Output of a DFT surrogate for real and hypothetical materials:

Calculations on a substitutional Sn impurity at the Bi site in monoclinic In$_3$BiS$_4$ (space group Cc, No. 9) (in the growth regime where the defect forms most readily) with ML-r²SCAN+rVV10 with HSE06 band edges (remark: further charges may be stable) yield a defect formation energy E^f for a mid-gap Fermi level of -0.20 eV.